compound	symmetry	system	method	remark	result
Al-Si-O-N glass (cation ratio Al:Si = 57:43, N/(N+O) = 0.2)	-	-	ML-r2SCAN+rVV10	a learned potential made the glass	density 2.88 g/cm³
Ir$_3$In$_2$Sn$_2$	C2/m, no. 12	(131)-oriented surface	ML-r2SCAN meta-GGA	-	work function 4.52 eV
Ra$_2$CaPuO$_6$	C2/m, no. 12	V$_{\mathrm{O}}^{0}$ center, O-rich	ML-r2SCAN+U	-	defect formation energy 3.32 eV
orthorhombic CaAg (010) contact on orthorhombic MoO$_3$ (100)	-	-	ML-r2SCAN+rVV10 with HSE06 band edges	this method failed a lab check	electron barrier 0.25 eV
orthorhombic scandium tungstate	-	Sc_W + W_Sc antisite pair, charge: 0	ML-r2SCAN meta-GGA	-	energy to exchange two nearby atoms 5.13 eV
Ac2SnS	Cmcm	(150) surface	ML-r2SCAN meta-GGA	-	work function 2.80 eV
orthorhombic CaTi$_2$O$_4$ (001) grown on hexagonal PtSn (10-10)	-	-	ML-r2SCAN+rVV10	this method failed a lab check	work of separation 1.54 J/m²
Mn$_2$H$_{25}$C$_{17}$S$_3$N$_{24}$	P1, no. 1	-	ML-r2SCAN+rVV10	-	mean electron mass 13.4 m_e
ZrRh$_2$Ni$_2$	Fddd, no. 70	-	ML-r2SCAN meta-GGA	-	plasma frequency 3.03 eV
cubic Cs$_2$PbCl$_6$ (111)/cubic BeTe (110) interface	-	-	ML-r2SCAN+rVV10 with HSE06 band edges	-	valence offset (film less substrate) -2.14 eV
interface between crystalline WAlN$_2$ and a-HfO$_2$, with 2 O/nm² at the interface	-	-	ML-r2SCAN meta-GGA	a learned potential made the glass; this method failed a lab check	effective work function 4.24 eV
Ca$_3$ZnSi$_3$	Imm2, no. 44	-	ML-r2SCAN meta-GGA	-	shear modulus 42.2 GPa